# Machine-learning estimates for materials that may not exist

Calculations on Fd-3m LaPt2(110) on P63/mmc MoS2(0001) with ML-r²SCAN+rVV10 with HSE06 band edges (remark: this method failed a lab check) yield an electron barrier of 0.48 eV.